Machine-learning estimates, not calculations

Pt, platinum-vacancy-assisted migration of platinum-site vanadium | ML-estimated r2SCAN meta-GGA | migration barrier: 1.26 eV
HfSiO4, Ga_O–V_O complex in the +1 charge state, zircon-type | ML-estimated HSE06 | kinetic barrier to long-range diffusion: 3.24 eV
GaN (P63mc), diffusing Fe interstitials in the +3 charge state, wurtzite | ML-r2SCAN | rate-limiting migration barrier: 1.55 eV
CaF2 (Fm-3m), -2 state of substitutional Sr on the Ca sublattice diffusing with a Ca vacancy, fluorite-type | ML-HSE06 | migration enthalpy: 2.09 eV
3C-SiC, In_C bound to a nearest-neighbour C vacancy in charge state -2 | surrogate HSE06 | migration barrier: 5.23 eV
Al2O3, As on O moving with a neighbouring V_O carrying total charge -1, corundum | surrogate r2SCAN | activation energy for migration: 4.78 eV
Al (Fm-3m), vacancy-mediated O diffusion, fcc, on Al's site, paired with a vacancy of Al | ML-predicted r2SCAN | diffusion barrier: 1.26 eV
HfO2 (P21/c), vacancy-mediated iron diffusion, monoclinic, on Hf's site, paired with a vacancy of Hf, charge -3 | ML-predicted HSE06 | rate-limiting migration barrier: 3.09 eV